Output of a DFT surrogate for real and hypothetical materials (not calculations).

We ran ML-r2SCAN+rVV10 on AlH19C15SO3 (P-1) and found that its formation energy from the elements is -0.3 eV atom⁻¹.
When tin aluminum selenide (Sn2AlSe) (P6_3/mmc) is calculated with ML-r2SCAN meta-GGA, the formation energy from the elements is -0.3 eV atom⁻¹.
When molybdenum chromium silicide (MoCr2Si) (Ama2) is calculated with ML-r2SCAN meta-GGA, the formation energy from the elements is -0.2 eV atom⁻¹.
We ran ML-GGA-PBEsol on intermetallic Hf3Au (Pnma) and found that its formation energy from the elements is -0.3 eV atom⁻¹.
When intermetallic W12CoSc3 (Pmmm) is calculated with ML-r2SCAN meta-GGA, the formation energy from the elements is 0.0 eV atom⁻¹.
We ran ML-r2SCAN+U on W2GaZn2Pb2AgO12 (Pm) and found that its formation energy from the elements is -1.8 eV atom⁻¹.
We ran ML-r2SCAN+rVV10 on RbHBrCl (Pm) and found that its formation energy from the elements is -1.3 eV atom⁻¹.
We ran ML-r2SCAN meta-GGA on ordered Cs1.5Rb1.5O (P-62m) and found that its formation energy from the elements is -0.8 eV atom⁻¹.
We ran ML-r2SCAN+U on Mo2CrCuCaLi3O8 (C222) and found that its formation energy from the elements is -2.2 eV atom⁻¹.
When intermetallic RhBiSn (P2_1/c) is calculated with ML-r2SCAN meta-GGA, the formation energy from the elements is -0.3 eV atom⁻¹.
We ran ML-revTPSS on Zr2Ru3SiS (C2) and found that its formation energy from the elements is -0.8 eV atom⁻¹.
When scandium tungsten oxide (Sc2WO5) (Cc) is calculated with ML-r2SCAN meta-GGA, the formation energy from the elements is -3.1 eV atom⁻¹.
When GaSi6TeAuS10 (Cc) is calculated with ML-r2SCAN+rVV10, the formation energy from the elements is -0.6 eV atom⁻¹.
We ran ML-r2SCAN meta-GGA on intermetallic Hf2Ir3Rh2 (Pmmn) and found that its formation energy from the elements is -0.8 eV atom⁻¹.
When SLaCr2O5 (P4/nmm) is calculated with ML-r2SCAN+U, the formation energy from the elements is -2.4 eV atom⁻¹.
When C14H9Cl2N (P-1) is calculated with ML-r2SCAN+rVV10, the formation energy from the elements is 0.0 eV atom⁻¹.